Machine-learning estimates, not calculations

| Compound | Functional | Work of separation [J/m²] |
|---|---|---|
| P4/mbm V3B2(100) on P4/nmm ZrSiSe(001) | ML-predicted r²SCAN+rVV10 | 1.78 |